CaSr4O5 in C2/m | ML-PBE0 | static ε_r 18.0
Cd₉In₁₄GeS₃₂ in R3m | ML-r2SCANh | static ε_r 11.9
Al4SiO8 in C2/m | ML-r²SCAN | static ε_r 8.2
La4Ti5Te3O24 in P1 | ML-r2SCAN+U and HSE06 | static ε_r 23.2
Ba₂CaV₃Sn₃O₉N₃ in R3 | ML-HSE06 | static ε_r 15.3
Sr₂ZnB₆O₁₂ in P1̄ | ML-r²SCAN | static ε_r 6.6
KBa4Sb3O12 in R3 | ML-r²SCAN | static ε_r 16.4
V₇TeIO₂₃ in Pm | ML-r2SCAN+rVV10 | static ε_r 26.6
C₁₂H₁₄CuAs₄O₅ in C2 | ML-r2SCAN+rVV10 and HSE06 | static ε_r 4.24
lithium cadmium gallium selenide (LiCd₂GaSe₄) in I4̄2m | ML-r2SCAN and r2SCAN+rVV10 | static ε_r 8.9
lutetium lead sulfide (Lu₆Pb₂S₁₁) in I4̄c2 | ML-r2SCAN and r2SCAN+rVV10 | static ε_r 38.9
Ba2CoVO6 in I4/m | ML-r2SCAN+U and HSE06 | static ε_r 44.1
Ba₂GeO₄ in Pnma | ML-r2SCANh | static ε_r 17.2
sodium calcium osmium oxide (Na₅Ca₃Os₂O₁₀) in P1 | ML-r2SCAN+U | static ε_r 13.1
yttrium cobalt oxide (YCoO₃) in R3̄c | ML-HSE06 | static ε_r 20.5
Cs₃Ca₂ZnP₃O₁₂ in Fdd2 | ML-r²SCAN | static ε_r 8.3
TlScP₂S₆ in Fdd2 | ML-r2SCAN and r2SCAN+rVV10 | static ε_r 11.3
Sc₄CdCu₂SiTe₆Se₄ in P2₁ | ML-r2SCAN and r2SCAN+rVV10 | static ε_r 15.6
Ag₇AsSe₂S₄ in P2₁3 | ML-r2SCAN and r2SCAN+rVV10 | static ε_r 14.4
Zn₂ScSbO₆ in R3 | ML-r2SCAN+U and HSE06 | static ε_r 17.8
BaZnSiO4 in P63 | ML-r²SCAN | static ε_r 10.0
cadmium beryllium selenide (CdBeSe₂) in Cc | ML-r2SCAN+rVV10 and HSE06 | static ε_r 9.0
Pd2PtP4S2 in P21/c | ML-r²SCAN | static ε_r 15.0
MgZnGe2Sb2As2 in P2221 | ML-r2SCANh | static ε_r 14.4